Machine-learning estimates, not calculations

Task: estimate the ML-predicted HSE06 result for N occupying one O site in the first coordination shell of the Ba-on-Si substitution in alpha-quartz SiO2 (P3221) (remark: shallow levels aren't counted).
Answer: transition level below conduction band (-2/-3) 1.97 eV

Q: What does surrogate HSE06 give for a complex of a Sc_Hf substitution and an extra, interstitial N atom in monoclinic HfO2 (P21/c) (remark: shallow levels aren't counted)?
A: The transition level below conduction band (+1/0) is 3.38 eV.

Task: estimate the estimated HSE06 result for substitutional Sn on the Zr site as a nearest neighbour of La occupying one Zr site in monoclinic ZrO2 (remark: shallow levels aren't counted).
Answer: transition level below conduction band (-1/-3) 0.81 eV